# Learned estimates of DFT results (not simulated directly)

According to ML-r2SCAN+rVV10, LaGe₄Bi₂₄Sb₇S₄ (P6₃mc) has a plasmonic quality factor −ε1/ε2 at 633 nm of 0.09.
At the ML-r2SCAN+U level, CuPdPt2O7 (P-1) (at 300 K) shows a lattice contribution to the thermal conductivity with 100 nm grains of 11.7 W/m-K.
According to ML-DFT-r2SCAN, CaGeF₆ (Fm-3m) has a predicted change in the smallest direct energy gap per unit volumetric strain of -5.49 eV.
According to ML-DFT-r2SCAN, Cd₃TeSeS (P-31m) has a r2SCAN gap without SOC of 0.48 eV.